ML estimates for possibly hypothetical materials (not first-principles results):

ML-r2SCAN+rVV10 with HSE06 band edges run on Ti₂CCl₂/monolayer WS₂ contact (remark: this method failed a lab check) finished: n-SBH = 0.94 eV